Machine-learning estimates, not calculations

{"formula": "holmium monosulfide (100) (Fm-3m)/NbGa3(001) (I4/mmm) interface", "xc": "estimated r²SCAN+rVV10", "interfacial work of separation [J m-2]": 2.1}
{"formula": "SmSI(0001) (R-3m)/rubidium oxide (111) (Fm-3m) interface", "xc": "estimated r²SCAN+rVV10", "interfacial work of separation [J m-2]": 0.4}
{"formula": "TaRu(110) (P4/mmm)/Ti4O5(001) (I4/m) interface", "xc": "estimated r²SCAN+rVV10", "interfacial work of separation [J m-2]": 3}
{"formula": "PrCd(100) (Pm-3m)/LuIr2(111) (Fd-3m) interface", "xc": "estimated r²SCAN+rVV10", "interfacial work of separation [J m-2]": 3.8}
{"formula": "RbLaO2(0001) (R-3m)/RbLuSe2(0001) (R-3m) interface", "xc": "estimated r²SCAN+rVV10", "interfacial work of separation [J m-2]": 0.1}
{"formula": "Ru5Si3(010) (Pbam)/titanium diboride (10-12) (P6/mmm) interface", "xc": "estimated r²SCAN+rVV10", "interfacial work of separation [J m-2]": 4.9}
{"formula": "R32 Ni3S2(10-11) on Fm-3m MgSe(100)", "xc": "estimated r²SCAN+rVV10", "remark": "this method failed a lab check: work of separation", "interfacial work of separation [J m-2]": 1}
{"formula": "Pnma GdAlO3(100) on Cmc21 Si2N2O(110)", "xc": "estimated r²SCAN+rVV10", "interfacial work of separation [J m-2]": 2.3}
{"formula": "iridium(111) (Fm-3m)/boron arsenide (110) (F-43m) interface", "xc": "estimated r²SCAN+rVV10", "remark": "this method failed a lab check: work of separation", "interfacial work of separation [J m-2]": 3.3}
{"formula": "strontium titanate (100) (Pm-3m)/calcium telluride (100) (Fm-3m) interface", "xc": "estimated r²SCAN+rVV10", "interfacial work of separation [J m-2]": 0.7}
{"formula": "film of strontium(111) on O-terminated PtCoO2(0001)", "xc": "estimated r²SCAN+rVV10", "remark": "this method has passed no lab check, and failed one on pairs that react", "interfacial work of separation [J m-2]": 4.6}
{"formula": "Bi3Se4(0001) (R-3m)/NdGa2(10-11) (P6/mmm) interface", "xc": "estimated r²SCAN+rVV10", "interfacial work of separation [J m-2]": 1.4}
{"formula": "F-43m InP(110) on I-42d CuGaTe2(110)", "xc": "estimated r²SCAN+rVV10", "interfacial work of separation [J m-2]": 1.3}
{"formula": "film of gold(111) on baddeleyite-structured hafnium oxide (001)", "xc": "estimated r²SCAN+rVV10", "remark": "this method failed a lab check: a work of adhesion's change between two substrates", "interfacial work of separation [J m-2]": 0.8}
{"formula": "Fe(110) on TiB(101) (FeB structure)", "xc": "estimated r²SCAN+rVV10", "remark": "this method has passed no lab check, and failed one on pairs that react", "interfacial work of separation [J m-2]": 4.4}
{"formula": "barium magnesium fluoride (010) (Cmc21)/potassium aurate (010) (Pmmm) interface", "xc": "estimated r²SCAN+rVV10", "interfacial work of separation [J m-2]": 0.3}
{"formula": "TbZn(110) (Pm-3m)/Co2FeSi(110) (Fm-3m) interface", "xc": "estimated r²SCAN+rVV10", "interfacial work of separation [J m-2]": 3.1}
{"formula": "aluminum(100) (Fm-3m)/calcium monophosphide (10-10) (P-62m) interface", "xc": "estimated r²SCAN+rVV10", "remark": "this method failed a lab check: work of separation", "interfacial work of separation [J m-2]": 1.3}
{"formula": "TaIr3(100) (Pm-3m)/barium antimonate (10-12) (P-31m) interface", "xc": "estimated r²SCAN+rVV10", "remark": "this method failed a lab check: work of separation", "interfacial work of separation [J m-2]": 2.6}
{"formula": "Co2MnGe(110) (Fm-3m)/gadolinium scandate (001) (Pnma) interface", "xc": "estimated r²SCAN+rVV10", "remark": "this method failed a lab check: work of separation", "interfacial work of separation [J m-2]": 2.1}
{"formula": "film of lithium(110) on tantalum disilicide (10−11)", "xc": "estimated r²SCAN+rVV10", "remark": "this method has passed no lab check, and failed one on pairs that react", "interfacial work of separation [J m-2]": 2}
{"formula": "film of palladium(001) on palladium monosilicide (011)", "xc": "estimated r²SCAN+rVV10", "remark": "this method has passed no lab check, and failed one on pairs that react", "interfacial work of separation [J m-2]": 3.9}
{"formula": "ruthenium aluminide (110) (Pm-3m)/CoPt(001) (P4/mmm) interface", "xc": "estimated r²SCAN+rVV10", "interfacial work of separation [J m-2]": 4.2}
{"formula": "copper gallium oxide (01-12) (R-3m)/lead zirconate (001) (Pbam) interface", "xc": "estimated r²SCAN+rVV10", "interfacial work of separation [J m-2]": 1.6}
{"formula": "zirconium carbide (100) (Fm-3m)/magnesium bromide (0001) (P-3m1) interface", "xc": "estimated r²SCAN+rVV10", "remark": "this method failed a lab check: work of separation", "interfacial work of separation [J m-2]": 0.4}
{"formula": "Im-3m Cr(100) on Fm-3m Cs2TeBr6(100)", "xc": "estimated r²SCAN+rVV10", "remark": "this method failed a lab check: work of separation", "interfacial work of separation [J m-2]": 0.4}
{"formula": "ScRh3(110) (Pm-3m)/Nb3Si2(110) (P4/mbm) interface", "xc": "estimated r²SCAN+rVV10", "interfacial work of separation [J m-2]": 5.6}
{"formula": "CoGa(110) (Pm-3m)/molybdenum disulfide (0001) (R3m) interface", "xc": "estimated r²SCAN+rVV10", "remark": "this method failed a lab check: work of separation", "interfacial work of separation [J m-2]": 0.7}
{"formula": "dicobalt silicide (101) (Pnma)/selenium(10-10) (P3121) interface", "xc": "estimated r²SCAN+rVV10", "remark": "this method failed a lab check: work of separation", "interfacial work of separation [J m-2]": 2.5}
{"formula": "zirconium monogermanide (001) (Pnma)/Co2MnSi(110) (Fm-3m) interface", "xc": "estimated r²SCAN+rVV10", "interfacial work of separation [J m-2]": 2.9}
{"formula": "beryllium carbide (111) (Fm-3m)/cadmium sulfide (0001)A (P63mc) interface", "xc": "estimated r²SCAN+rVV10", "interfacial work of separation [J m-2]": 0.6}
{"formula": "lithium telluride (111) (Fm-3m)/barium hydride (001) (Pnma) interface", "xc": "estimated r²SCAN+rVV10", "interfacial work of separation [J m-2]": 0.6}